Surrogate-model predictions (not calculations)

With ML-DFT-HSE06, we obtain for Cs2GeCl4 (space group Fmm2, orthorhombic) an estimated lowest direct bandgap including spin-orbit interaction of 2.7 eV.
Calculations on SrSe (space group Cmcm, orthorhombic) with ML-DFT-HSE06 yield an estimated lowest direct bandgap including spin-orbit interaction of 3.0 eV.
With ML-r²SCAN+rVV10, we obtain for Mg4Cd2TeSe5 (space group Imm2, orthorhombic) an estimated lowest direct bandgap including spin-orbit interaction of 1.9 eV.
With ML-r²SCAN+rVV10, we obtain for ZnAl2Te4 (space group P-42m, tetragonal) an estimated lowest direct bandgap including spin-orbit interaction of 1.6 eV.
Calculations on SnSb6Te10 (space group R-3m, rhombohedral) with ML-r²SCAN+rVV10 yield an estimated lowest direct bandgap including spin-orbit interaction of 0.1 eV.
Calculations on ordered K2.625Na0.375TaSe3S (space group R3m, rhombohedral) with ML-DFT-HSE06 yield an estimated lowest direct bandgap including spin-orbit interaction of 3.1 eV.
Calculations on Cs7Si9P12 (space group Fmmm, orthorhombic) with ML-r²SCAN+rVV10 yield an estimated lowest direct bandgap including spin-orbit interaction of 1.0 eV.
Calculations on CsAgAc2F8 (space group Pmmm, orthorhombic) with ML-DFT-HSE06 yield an estimated lowest direct bandgap including spin-orbit interaction of 5.2 eV.
Calculations on TcB3O8 (space group P2_12_12_1, orthorhombic) with ML-r²SCAN+rVV10 yield an estimated lowest direct bandgap including spin-orbit interaction of 3.0 eV.
Calculations on K3YIn2S6 (space group C2/m) with ML-r²SCAN+rVV10 yield an estimated lowest direct bandgap including spin-orbit interaction of 2.6 eV.
Calculations on K4Tl2Sn6Pb3Se12 (space group P-1, triclinic) with ML-r²SCAN+rVV10 yield an estimated lowest direct bandgap including spin-orbit interaction of 1.0 eV.
With ML-DFT-HSE06, we obtain for Rb3Cu3P2 (space group R-3m, rhombohedral) an estimated lowest direct bandgap including spin-orbit interaction of 2.0 eV.
With ML-r²SCAN+rVV10, we obtain for Cs2Ag2ThSe4 (space group C2/m, monoclinic) an estimated lowest direct bandgap including spin-orbit interaction of 1.5 eV.
Calculations on Mg2ZnTe3 (space group Cc) with ML-GW (G0W0 from r²SCAN) yield an estimated lowest direct bandgap including spin-orbit interaction of 3.3 eV.
Calculations on SnHgGeS4 (space group P31m, trigonal) with ML-r²SCAN+rVV10 yield an estimated lowest direct bandgap including spin-orbit interaction of 1.2 eV.
With ML-DFT-r2SCAN, we obtain for Tl2Ge3OF12 (space group R-3m) an estimated lowest direct bandgap including spin-orbit interaction of 5.0 eV.